Approximate values: calculated results with some random noise added.

In the approximate DFT-r2SCAN description of Zn in place of Ge or Si at the interface of Si0.5Ge0.5 on Si(111) (1.95×10¹⁴ per cm²) (remark: the alloy is an ordered stand-in), the relative energy (Ge site in bulk-like Si0.5Ge0.5 vs. main interface site) is about 0.0 eV.
We consider a substitutional O impurity (As or P site) at the In0.5Ga0.5P/GaAs(001) interface (1.56 × 10¹⁴ atoms per square centimeter), for which the approximate DFT-HSE06 relative energy (As site in bulk-like GaAs vs. main interface site) is 0.6 eV.
Within the approximate DFT-HSE06 approximation, the energy difference ΔE for Ge-site substitution in the first Ge atomic layer, measured from the main interface site for interstitial Cl at the Ge/Si(001) interface (1.69 × 10¹⁴ atoms per square centimeter) (remark: another sort of site lies lower) takes the value about -0.33 eV.
Checked the approximate DFT-HSE06 energy difference ΔE for Ge-site substitution in the first Ge atomic layer, measured from the main interface site for substitutional Sb on the Ge site at the GaAs/Ge(110) interface (1.46 × 10¹⁴ atoms per square centimeter) and got about 0.0 eV.
This section concerns substitutional Te on Ge or Si sites at the Si/Si0.75Ge0.25(001) heterointerface (1.66 × 10¹⁴ atoms per square centimeter) (remark: the alloy is an ordered stand-in), whose ΔE vs. main interface site (Si site, 3rd atomic layer of Si0.75Ge0.25) in approximate DFT-r2SCAN is about 0.04 eV.
For O replacing As at the interface between Al0.5Ga0.5As and the GaAs(001) substrate (1.56 × 10¹⁴ atoms per square centimeter), approximate DFT-HSE06 gives the relative energy (As site in bulk-like GaAs vs. main interface site) as about 1.02 eV.
The relative energy (Ge site in bulk-like Si0.5Ge0.5 vs. main interface site) for As_Ge or As_Si at the Si0.5Ge0.5/Si(110) interface (1.19 × 10¹⁴ atoms per square centimeter) (remark: the alloy is an ordered stand-in), according to approximate DFT-HSE06, is about 0.06 eV.
Our approximate DFT-HSE06 estimate of the energy difference, bulk interstitial in GaAs minus principal interface site for Cu in an interfacial interstitial site of the GaAs/Ge(001) heterostructure (1.55 × 10¹⁴ atoms per square centimeter) (remark: another sort of site lies lower) is about 0.4 eV.
The entry for Br as an interstitial at the interface of Ge on Si(111) (1.95×10¹⁴ per cm²) (remark: another sort of site lies lower) records the approximate DFT-HSE06 energy change on moving the impurity from the main interface site to a substitutional site in the second atomic layer of Si as about -0.67 eV.
When N_Ge or N_Si at the Si0.5Ge0.5/Si(111) interface (1.95 × 10¹⁴ atoms per square centimeter) (remark: another sort of site lies lower; the alloy is an ordered stand-in) is treated with approximate DFT-r2SCAN, the energy difference, bulk interstitial in Si0.5Ge0.5 minus principal interface site is about -0.25 eV.
Question: For a substitutional Sn impurity (Al or Ga site) at the AlAs/GaAs(001) interface (1.56 × 10¹⁴ atoms per square centimeter), what is the energy change on moving the impurity from the main interface site to the Ga site in the second atomic layer of GaAs in approximate DFT-r2SCAN? Answer: 0.14 eV.
Question: For a substitutional Sc impurity (Al or Ga site) at the AlAs/GaAs(001) interface (1.56 × 10¹⁴ atoms per square centimeter), what is the energy on the Ga site in the eighth atomic layer of GaAs relative to the main interface site in approximate DFT-r2SCAN? Answer: about 0.07 eV.
Checked the approximate DFT-HSE06 energy of an interstitial at the interface relative to the main interface site for Cl in an interfacial interstitial site of the Si0.5Ge0.5/Ge(001) heterostructure (1.55 × 10¹⁴ atoms per square centimeter) (remark: the alloy is an ordered stand-in) and got about 0.00 eV.
Method: approximate DFT-r2SCAN; property: relative energy (Ge site in bulk-like Si0.5Ge0.5 vs. main interface site); structure: S_Ge or S_Si at the Si0.5Ge0.5/Si(110) interface (1.19 × 10¹⁴ atoms per square centimeter) (remark: the alloy is an ordered stand-in); value: about -0.08 eV.
